Estimated by a model fitted to DFT

Task: estimate the ML-predicted hybrid DFT (HSE06) result for a complex of F at an interstitial site and Al substituting for Zr in ordered Hf0.5Zr0.5O2 (space group Pc) (modeled as an ordered alloy).
Answer: binding energy (positive if they attract) (Fermi level at the conduction band's bottom) 0.19 eV

Task: estimate the ML-hybrid DFT (HSE06) result for a complex of Si substituting for In and Ga substituting for O in bixbyite In2O3.
Answer: binding energy (positive if they attract) (between neutral defects) 2.01 eV

Q: What does estimated hybrid DFT (HSE06) give for a complex of Cu at an interstitial site and Zr substituting for Al in alpha-Al2O3 (space group R-3c)?
A: The binding energy (positive if they attract) (Zr_Al(+1) + Cu_i(+2) → Zr_Al–Cu_i(+3)) is -0.69 eV.

Task: estimate the ML-hybrid DFT (HSE06) result for Sn on C's site next to Zn on C's site in C (space group Fd-3m).
Answer: binding energy (positive if they attract) (Sn_C(0) + Zn_C(+1) → Sn_C–Zn_C(+1)) 3.68 eV

Task: estimate the ML-hybrid DFT (HSE06) result for Sc on Hf's site next to interstitial Fe in monoclinic HfO2 (space group P21/c).
Answer: binding energy (positive if they attract) (between neutral defects) 3.58 eV

Task: estimate the estimated hybrid DFT (HSE06) result for a complex of a Ga interstitial and F at an interstitial site in GaN (remark: shallow levels aren't counted).
Answer: transition level above valence band (+2/0) 2.57 eV

Task: estimate the ML-estimated hybrid DFT (HSE06) result for Ta on Ge's site next to a vacancy of O in rutile GeO2 (space group P42/mnm).
Answer: binding energy (positive if they attract) (between neutral defects) 0.16 eV

Task: estimate the ML-predicted hybrid DFT (HSE06) result for a complex of H at an interstitial site and Cd substituting for Si in zircon-type ZrSiO4 (remark: shallow levels aren't counted).
Answer: transition level above valence band (-1/-3) 5.64 eV

Task: estimate the ML-predicted hybrid DFT (HSE06) result for a complex of Na substituting for Si and Bi substituting for Ge in zinc-blende Si0.5Ge0.5 (modeled as an ordered alloy) (remark: shallow levels aren't counted).
Answer: transition level above valence band (0/-1) 0.47 eV

Task: estimate the ML-estimated hybrid DFT (HSE06) result for a complex of the O vacancy and Br substituting for O in monoclinic Ga2O3.
Answer: binding energy (positive if they attract) (Br_O(+1) + v_O(+2) → Br_O–v_O(+3)) -0.3 eV

Q: What does surrogate hybrid DFT (HSE06) give for a complex of Ti substituting for Zn and Ca substituting for Ga in InGaZnO4 (space group P2/m) (modeled as an ordered alloy)?
A: The binding energy (positive if they attract) (between neutral defects) is 3.27 eV.

Task: estimate the estimated hybrid DFT (HSE06) result for a complex of Cd substituting for Si and Al substituting for Si in low quartz (SiO2).
Answer: binding energy (positive if they attract) (between neutral defects) 1.25 eV

Task: estimate the estimated hybrid DFT (HSE06) result for In on Si's site next to Pd on Si's site in diamond cubic Si (space group Fd-3m).
Answer: binding energy (positive if they attract) (In_Si(-1) + Pd_Si(0) → In_Si–Pd_Si(-1)) 0.59 eV

Q: What does estimated hybrid DFT (HSE06) give for a complex of O at an interstitial site and Co at an interstitial site in c-BN?
A: The binding energy (positive if they attract) (Co_i(+1) + O_i(0) → Co_i–O_i(+1)) is 0.95 eV.

Task: estimate the surrogate hybrid DFT (HSE06) result for S on N's site next to Zn on Si's site in Si2N2O (space group Cmc21) (remark: shallow levels aren't counted).
Answer: transition level above valence band (0/-1) 1.43 eV

Q: What does surrogate hybrid DFT (HSE06) give for a complex of Co at an interstitial site and Al substituting for Si in hafnon (HfSiO4) (remark: shallow levels aren't counted)?
A: The transition level above valence band (+1/0) is 3.54 eV.